Machine-learning estimates, not calculations

When tetragonal Mo$_{5}$Si$_{3}$(110)/orthorhombic RuGa$_{2}$(111) is calculated with surrogate r²SCAN+rVV10 (remark: this method failed a lab check: work of separation), the separation work is 3.1 J/m².
When cubic YSe(100)/CaCu5-type YCo$_{5}$(10$\bar{1}$0) is calculated with surrogate r²SCAN+rVV10, the separation work is 2.7 J/m².
When P63/mmc Tb(0001) on P4/mmm CoPt(001) is calculated with surrogate r²SCAN+rVV10, the separation work is 4.8 J/m².
When rhombohedral RbPrSe$_{2}$(10$\bar{1}$1)/tetragonal Nd$_{2}$O$_{2}$Te(103) is calculated with surrogate r²SCAN+rVV10, the separation work is 0.7 J/m².
When Ce(111) on rock salt-structured TiN(001) is calculated with surrogate r²SCAN+rVV10 (remark: this method has passed no lab check, and failed one on pairs that react), the ideal work of separation (W$_{sep}$) is 2.2 J/m².
We ran surrogate r²SCAN+rVV10 on fcc Ac(110)/tetragonal Ir$_{3}$Si(110) and found that its separation work is 4.1 J/m².
We ran surrogate r²SCAN+rVV10 on Fm-3m Cs2TeCl6(110) on F-43m BN(100) and found that its separation work is 0.3 J/m².
When orthorhombic SrSnO$_{3}$(010)/cubic MgSe(100) is calculated with surrogate r²SCAN+rVV10, the separation work is 1.5 J/m².
When Fd-3m MgRh2O4(100) on F-43m InAs(100) is calculated with surrogate r²SCAN+rVV10, the separation work is 2.9 J/m².
When Cu(001) on rhombohedral perovskite-structured LaAlO$_{3}$(11$\bar{2}$0) is calculated with surrogate r²SCAN+rVV10 (remark: this method failed a lab check: a work of adhesion's change between two substrates), the ideal work of separation (W$_{sep}$) is 1.2 J/m².
When trigonal Ta$_{2}$C(0001)/orthorhombic Sr$_{2}$PdO$_{3}$(001) is calculated with surrogate r²SCAN+rVV10 (remark: this method failed a lab check: work of separation), the separation work is 1.9 J/m².
When V(110) on monoclinic tungsten trioxide-structured WO$_{3}$(001) is calculated with surrogate r²SCAN+rVV10 (remark: this method failed a lab check: a work of adhesion's change between two substrates), the ideal work of separation (W$_{sep}$) is 3.1 J/m².
We ran surrogate r²SCAN+rVV10 on tetragonal Ca$_{4}$As$_{2}$O(101)/cubic PbTe(111) and found that its separation work is 1 J/m².
We ran surrogate r²SCAN+rVV10 on hexagonal Sr(10$\bar{1}$0)/tetragonal MnIr(110) and found that its separation work is 2.4 J/m².
When tetragonal CuInS$_{2}$(110)/cubic Mg$_{2}$Ge(110) is calculated with surrogate r²SCAN+rVV10, the separation work is 1 J/m².
When SiO$_{2}$(001) (I$\bar{4}$2d)/rhombohedral KLaTe$_{2}$(10$\bar{1}$4) is calculated with surrogate r²SCAN+rVV10, the separation work is 1.5 J/m².
We ran surrogate r²SCAN+rVV10 on CsCl-type TlCl(110)/monoclinic Sr$_{2}$B$_{2}$O$_{5}$(001) and found that its separation work is 0.8 J/m².
We ran surrogate r²SCAN+rVV10 on Cmmm Nb5B6(010) on P63/mmc Hf(10-11) and found that its separation work is 4.6 J/m².
When cubic Nb$_{3}$Sn(110)/cubic FeRh(110) is calculated with surrogate r²SCAN+rVV10, the separation work is 4.4 J/m².
We ran surrogate r²SCAN+rVV10 on tetragonal Pd$_{4}$Se(100)/CsCl-type ThTe(110) and found that its separation work is 3.5 J/m².
We ran surrogate r²SCAN+rVV10 on hexagonal NbAu$_{2}$(11$\bar{2}$0)/rock-salt ThP(100) and found that its separation work is 2.6 J/m².
When bcc Cs(110)/orthorhombic Ir$_{2}$Si(010) is calculated with surrogate r²SCAN+rVV10, the separation work is 1.3 J/m².
We ran surrogate r²SCAN+rVV10 on Fm-3m ThSe(100) on Fm-3m Co2MnSn(111) and found that its separation work is 3 J/m².
When cubic GaAs(100)/cubic RbAu(100) is calculated with surrogate r²SCAN+rVV10, the separation work is 1.7 J/m².